Compound & Space group & Case & Functional & Remark & Result \\
\hline
TaSb4O8F & P4mm & - & ML-HSE & - & static dielectric constant 24.1 \\
palladium ditelluride (0001) [P-3m1] on zinc aluminate (100) [Fd-3m] & - & - & ML-r2SCAN+rVV10 & this method failed a lab check & W_sep 0.73 J/m² \\
Sc6BMo3N8 & Cm & - & ML-r²SCAN & without LO-TO splitting & ω_max(Γ) 783 cm-1 \\
gallium telluride monolayer in contact with Ta2Se & - & - & ML-r2SCAN+rVV10 with HSE06 band edges & this method failed a lab check & barrier height Φ_Bn 0.37 eV \\
Mg0.68Ga0.32O1.16 glass & - & - & ML-r2SCAN+rVV10 & a learned potential made the glass & density 3.80 g/cm^3 \\
Ag2(IO3)Br & P2 & - & ML-HSE & - & electronic contribution to the dielectric constant 4.29 \\
LaCaSbS & R3m, no. 160 & - & ML-HSE & - & predicted VBM–CBM gap 0.41 eV \\
W0.73H0.27 glass (density 1.469 g/cm³) & - & - & ML-r2SCAN+rVV10 & a learned potential made the glass & formation energy 0.39 eV atom⁻¹ \\
IrScBiO6(11-22) surface & P-31c, no. 163 & from the bulk band edges & ML-r²SCAN & - & VBM depth below vacuum 5.83 eV \\
tin selenide monolayer in contact with tin(100) & - & - & ML-r2SCAN+rVV10 with HSE06 band edges & this method failed a lab check & barrier height Φ_Bn 0.72 eV \\
NaCaO2 & C2/m & - & ML-HSE & - & electronic contribution to the dielectric constant 2.83 \\
Sc3AuN & Cmcm & (131) surface & ML-r²SCAN & - & E_vac − E_F 3.26 eV \\
Al2Si2Se7 & C2 & Si on Se's site & ML-DD-RSH-CAM & further charges may be stable & (0/-1) defect level above the top of the valence band 2.11 eV \\
Ru3Zr2(100) surface & Fdd2, no. 43 & - & ML-BEEF-vdW, on RPBE's structures & - & energy of adsorption E_ad of hydrogen at the BEEF-vdW level -0.83 eV \\
Ga2Te3 & P42/n & - & ML-HSE & - & predicted VBM–CBM gap 1.46 eV \\
ReAsPPtS8Cl2 & P-1 & - & ML-r2SCAN+rVV10 & - & compression modulus 18.1 GPa \\
Mg7PdO8 & P4/mmm, no. 123 & - & ML-HSE & - & CBM effective mass 1.06 m_e \\
UMn2Li3Se6 & C2/m, no. 12 & - & ML-r2SCANh & without LO-TO splitting & ω_max(Γ) 283 cm-1 \\
GdNbSb & I4/mmm & - & ML-GGA-PBEsol & - & ρ(300 K) 36.2 μΩ·cm \\
Hf0.12Te0.32Se0.56 glass & - & - & ML-r2SCAN+rVV10 & a learned potential made the glass & formation energy -0.31 eV atom⁻¹ \\
Sn3Pt gate on a-SiO2 & - & - & ML-r²SCAN & a learned potential made the glass & work of separation W_sep without relaxation 0.04 J/m² \\
interface of Ga0.5In0.5P with indium phosphide, coherently strained to (110)-oriented GaAs & - & - & ML-HSE06+SOC & this method failed a lab check & valence band offset ΔE_v (positive if lower in InP) -0.25 eV \\
W2Cd3Se3O15 & Pnma, no. 62 & - & ML-HSE & - & electronic contribution to the dielectric constant 3.63 \\
AgMgAcP2 & P3m1, no. 156 & Mg diffusion via vacancies, ion charge: 3, path: the easiest & ML-r2SCAN+rVV10 on a learned potential's paths & - & E_mig 1.27 eV \\
Nd10O19 & P4_2/n, no. 86 & Cl substituting for O & ML-r2SCAN with HSE06 band edges & further charges may be stable; 4f levels left out & (+1/0) defect level above the top of the valence band 1.89 eV \\
K2AgSb & Cmcm & - & ML-r2SCAN+rVV10 & - & hole mass 2.56 m_e \\
Pb0.08Te0.4Se0.52 glass & - & - & ML-r2SCAN+rVV10 & a learned potential made the glass & formation energy 0.04 eV atom⁻¹ \\
Sc0.66Si0.34O1.67 glass & - & - & ML-r²SCAN & a learned potential made the glass & predicted bandgap with tail states 4.25 eV \\
Ti3Fe on amorphous Al2O3 with 2 O/nm² between them & - & - & ML-r²SCAN & a learned potential made the glass; this method failed a lab check & effective work function of the metal on the dielectric 3.70 eV \\
BiLiRbI6 & C2, no. 5 & - & ML-r2SCAN+rVV10 & - & predicted VBM–CBM gap 0.72 eV \\
LaPa7O19 & P-6c2 & - & ML-r²SCAN & - & static dielectric constant 29.0 \\
Sr8RhPd2 & C2/m & - & ML-r²SCAN & - & predicted VBM–CBM gap 0.00 eV \\